These calculated values have been blurred a little, so none is exact

| crystal | space group | case | theory | remark | result |
|---|---|---|---|---|---|
| monoclinic ZrO2 | P21/c | Ta on the Zr site beside substitutional Ca on the Zr sublattice | approximate HSE06 | the host may rearrange around Ca_Zr–Ta_Zr(+1) | transition level below conduction band (+1/-1) 4.35 eV |
| polar orthorhombic HfO2 | - | Al on the Hf sublattice in the first coordination shell of substitutional Si on the Hf site | approximate HSE06 | - | E_C − ε(0/-1) 5 eV |